Surrogate-model predictions

ML-predicted r2SCAN+rVV10 predicts that nickel(001) on a MnP-type palladium monosilicide (011) substrate (remark: this method has passed no lab check, and failed one on pairs that react) has a work of separation of 3.74 J/m².
ML-predicted r2SCAN+rVV10 gives the palladium silicide (10-10)/AuZn(110) interface a work of separation of 2.62 J/m².
ML-predicted r2SCAN+rVV10 predicts that the manganese aluminum (001)/germanium(110) interface (remark: this method failed a lab check: work of separation) has a work of separation of 2.79 J/m².
ML-predicted r2SCAN+rVV10 gives the terbium(10-11)/dizirconium silicide (101) interface a work of separation of 2.63 J/m².